# Values estimated by a neural network for real and hypothetical materials (not simulated directly)

ML-r²SCAN+rVV10 gives the Ti-terminated Ti$_2$SnC(0001)/Al(001) interface (remark: this method failed a lab check) a work of adhesion (at most twice the metal's surface energy) of 2.4 J/m².